Neural-network predictions for materials that may not exist (not calculations).

Compound	Symmetry	System	Method	Remark	Result
SrGa₂Te₂S₂	Cccm, #66	(011) surface plane	an ML model of the study of adsorption in HSE06+D4 (starting from r2SCAN+rVV10's structures)	-	HSE06+D4 adsorption energy of oxygen 1.2 eV
junction between In₀.₁₂₅Al₀.₈₇₅As₀.₅P₀.₅ and AlAs₁₋ₓPₓ (x = 0.25) on a (001) GaAs substrate	-	-	ML-HSE06 + SOC	this method failed a lab check	valence-band edge of In₀.₁₂₅Al₀.₈₇₅As₀.₅P₀.₅ above that of AlAs₀.₇₅P₀.₂₅ 0.0 eV
Al₂O₃/Pt₃Re interface, with 4.5 O/nm² at the interface	-	-	ML-r2SCAN	a learned potential made the glass	unrelaxed interfacial separation energy per unit area 2.0 J/m²
junction between In₀.₃₁₂₅Ga₀.₆₈₇₅As₀.₆₈₇₅P₀.₃₁₂₅ and In₀.₁₈₇₅Al₀.₅₆₂₅Ga₀.₂₅As₀.₅₆₂₅Sb₀.₄₃₇₅ on a (001) GaSb substrate	-	-	ML-HSE06 + SOC	this method failed a lab check	conduction-band edge of In₀.₁₈₇₅Al₀.₅₆₂₅Ga₀.₂₅As₀.₅₆₂₅Sb₀.₄₃₇₅ above that of In₀.₃₁₂₅Ga₀.₆₈₇₅As₀.₆₈₇₅P₀.₃₁₂₅ 0.7 eV
Ag₂MnCr₂S₆	Ima2, #46	-	ML-r2SCAN	-	average electron effective mass 2.0 m_0
La in Ta at 550 K	-	-	ML-r2SCAN	-	ΔG_seg at grain boundaries -1.4 eV
ScAlN₂(110) (Pmc2₁) [wurtzite (10-10)] grown on InGaSb₂(112) (P4̄m2) [zincblende (110)]	-	-	ML-r2SCAN+rVV10 with HSE06 band edges	-	valence-band edge of ScAlN₂ above that of InGaSb₂ -2.1 eV
LuSc₂Si₂	P4/mbm, #127	-	ML-r2SCAN	-	compression modulus 94 GPa